Surrogate-model predictions (not calculations).

At the ML-HSE06 with spin–orbit coupling level, In0.1875Ga0.8125As/HgS on In0.1875Ga0.8125As(001) (remark: this method failed a lab check) shows a valence band offset (In0.1875Ga0.8125As relative to HgS) of 0.51 eV. At the ML-r2SCAN with HSE06's shift level, a-HfAlSiLaOxNy (Hf:Al:Si:La = 36:34:20:10, O:N = 87:13) (remark: a learned potential made the glass; this method failed a lab check) shows an estimated Tauc gap of 4.83 eV. At the ML-r2SCAN meta-GGA level, Co4IrLa (Cmmm) shows a G-modulus of 48.1 GPa. At the ML-r2SCAN+rVV10 level, amorphous Ni68P32 oxide (remark: a learned potential made the glass) shows an energy of formation ΔEf of -2.08 eV per atom. At the ML-r2SCAN+rVV10 level, Ca3CdS4 (P-43m) shows a G-modulus of 7.5 GPa. According to ML-RPBE, the (010) surface of Sr4Ca3Sn3N2 (Cmmm) has a DFT-RPBE adsorption energy E_ads of O of -0.89 eV. At the ML-HSE06 hybrid DFT level, a-As40S7Sb11Se42 (remark: a learned potential made the glass) shows an estimated energy gap excluding band tails of 2.04 eV. At the ML-r2SCAN meta-GGA level, ZnTi on an a-Al2O3 substrate, with 2 O/nm² at the interface (remark: a learned potential made the glass) shows an ideal work of separation with unrelaxed surfaces of 2.49 J m⁻². According to ML-r2SCAN+rVV10, the Os2Sr (10-11) surface (P63/mmc) has an electron work function of 2.56 eV. At the ML-r2SCAN meta-GGA level, Au2Ge2Li3 (R3m) shows a G-modulus of 30.0 GPa. According to ML-r2SCAN meta-GGA, Er5Fe3Ge4Zn3 (Pmmn) has a plasma frequency ωp of 1.69 eV. According to ML-r2SCAN meta-GGA, the Co3Rb2Se4 (112) surface (Ibam) (from the bulk band edges) has an ionisation energy of 4.52 eV.